These calculated values have been blurred a little, so none is exact

2H-MoS2 in P63/mmc, nearest-neighbour pair of substitutional N on the S site and Ti substituting for Mo by approximate HSE06 (remark: N_S–Ti_Mo(-3) may not be converged; at or just beyond a band edge in HSE06) => transition level below conduction band (-2/-3) -0.15 eV
Hf0.5Zr0.5O2 in hafnia's polar orthorhombic form, with Hf and Zr in alternate (001) planes, first-neighbour pair formed by the H_i defect and interstitial O by approximate HSE06 => transition level below conduction band (+2/+1) 5.23 eV